Approximate values from a learned model for materials that may not exist

Calculations on non-crystalline S49Sb36As15 with ML-r2SCAN+D3 (remark: a learned potential made the glass) yield a formation energy of -0.13 eV/atom.
Calculations on P63/mmc WSe2(0001) on R-3c TeO3(01-12), fit 2 with ML-r2SCAN+rVV10 with HSE06 band edges yield a valence offset (film less substrate) of 2.88 eV.
Calculations on C10H26Cu3N4O20 [P-1] with ML-r2SCAN+U yield a shear modulus of 11.1 GPa.
With ML-r2SCAN+rVV10, we obtain for monolayer WSSe (Se side down) on a nickel ditelluride electrode a unrelaxed work of separation of 0.30 J/m².
Calculations on the Ni8GaMnTh2 (001) surface [P-1] with ML-r2SCAN yield a work function of 3.98 eV.
Calculations on Fm-3m LaSb(100) on Im-3m W(110) with ML-r2SCAN+rVV10 (remark: this method failed a lab check) yield a work of separation of 2.35 J/m².
With ML-r2SCAN, we obtain for VAgSrO4 [Pnma] an electronic permittivity of 4.07.
With ML-r2SCAN with hybrid band edges, we obtain for amorphous Ba0.6Ta0.4O1.6 on GaAs (remark: a learned potential made the glass; this method failed a lab check) an electron barrier of 1.88 eV.